{"compound": "non-crystalline Si17.9Al13.1Y5.5O63.6", "method": "ML-DFT (r2SCAN)", "remark": "a learned potential made the glass", "predicted band gap including tail states [eV]": 4.60}
{"compound": "AlBiSeS2", "space_group": "P-1", "system": "(1-24) surface", "method": "ML-r²SCAN+rVV10", "valence band maximum below the vacuum level [eV]": 6.00}
{"compound": "CaV2O6", "space_group": "C2/c", "system": "(11-1) surface, from the bulk band edges", "method": "ML-hybrid DFT (HSE06)", "valence band maximum below the vacuum level [eV]": 9.47}
{"compound": "YAG (Y3Al5O12)", "space_group": "Ia-3d", "system": "Ni at the Al position", "method": "ML-r²SCAN with HSE06 band edges", "remark": "further charges may be stable", "acceptor ionization energy (0/1-) [eV]": 2.61}